Task: estimate the ML-r2SCAN+rVV10 result for C₃₂H₃₄N₂O₂S₂ (100) (space group P1̄).
Answer: valence band maximum below the vacuum level 4.95 eV

Q: What does ML-DFT-r2SCAN give for AgRhSe₂ (space group R3̄m) (remark: without LO-TO splitting)?
A: The highest optical phonon frequency at Γ is 278 cm⁻¹.

Task: estimate the ML model of a dielectric-dependent hybrid + SOC result for Ba0.5Sr0.5Zr0.5Hf0.5O3/PbTiO3 on LaScO3(001) (remark: this method failed a lab check).
Answer: conduction band offset (PbTiO₃ relative to Ba₀.₅Sr₀.₅Zr₀.₅Hf₀.₅O₃) -1.96 eV

Task: estimate the ML-DFT-r2SCAN result for Sc₂Ta₆AlPt₅C₉ (space group P6₃/mmc).
Answer: bulk modulus B0 261 GPa

Q: What does ML-DFT-r2SCAN give for the (11-20) surface of Al7Ga2P7 (space group R3m)?
A: The surface formation energy is 0.91 J m-2.

Task: estimate the ML-DFT-r2SCAN result for amorphous Si80Y16Ta4 oxynitride with 26% N (remark: a learned potential made the glass).
Answer: predicted electronic gap counting tail states 3.36 eV

Task: estimate the ML-r2SCAN+rVV10 result for Rb₂(SH)I (space group P2₁/m).
Answer: electron band mass 0.39 m0

Q: What does ML-DFT-r2SCAN give for the (10-12) surface of Cr3Ga2Ru10C6 (space group P-3m1)?
A: The work function φ is 4.58 eV.